Estimates, from a fitted model

# ML-estimated tensile modulus [GPa]; ML-estimated melting point T_m [K]; ML-estimated enthalpy of formation [eV/atom]
Fe$_2$Te, 66 1200 -0.09
Ta$_{0.09}$V$_{0.91}$Co, 203 1700 -0.18
Si$_2$CdCo$_2$, 214 1400 -0.28
Co0.893Ni0.047O, 173 1800 -1.3
CrC$_{0.0194}$N$_{0.9506}$, 452 2200 -0.70
PrHfTaTiNbC$_5$, 360 2900 -0.79
Tm0.85Ca0.15, 46.6 1300 -0.02
Sb0.01B1.99O3, 113 800 -2.6
Ru(FeB)2, 308 1700 -0.26
BiS, 45.4 960 -0.30
Mn$_2$NbB$_4$, 421 2300 -0.57
Hf$_{0.89}$Co$_2$Sn$_{2.11}$, 186 1500 -0.34
Ti$_{0.94}$H$_{0.06}$, 124 1700 -0.04
cubic Nb$_{2.02}$Si$_{1.98}$ [Pm$\bar{3}$n, #223], 294 2400 -0.63
cubic Rh$_{0.58}$Ru$_{0.42}$ [Fm$\bar{3}$m, #225], 403 2100 0.00
ScTaNbVRhC$_5$, 351 2400 -0.55